At the ML-DFT-HSE06 level, ordered Rb2K0.5Cs0.5Bi (P-6m2) shows a predicted band gap of 0.2 eV. According to ML-HSE06 with spin–orbit coupling, the InGaP (68.75% In)–ZnMgS (25% Zn) heterointerface grown on GaAs(001) (remark: this method failed a lab check) has a hole barrier from the first layer into the second of 1.8 eV. According to ML-r2SCAN+rVV10, PbS6Zn5 (C2/m) has a bulk modulus of 69 GPa. At the ML-r2SCAN+rVV10 level, amorphous As18Sb21Te61 (at.%) (remark: a learned potential made the glass) shows a formation energy of 0.1 eV/atom. According to ML-r2SCAN+rVV10, single-layer PdSe2 in contact with Cu(111) has a unrelaxed work of separation of 1.9 J/m². At the ML-r2SCAN+rVV10 level, H5LiN2Se (P2_1/c) shows a mean electron effective mass of 0.4 electron masses. At the ML-r2SCAN+U level, YPbO3 (R3c) shows a mean electron effective mass of 1.9 electron masses. At the ML-r2SCAN+rVV10 level, a CrB-type TaB(010)/rhombohedral Al2O3(0001) stack (remark: this method failed a lab check) shows a work of separation of 2.3 J/m².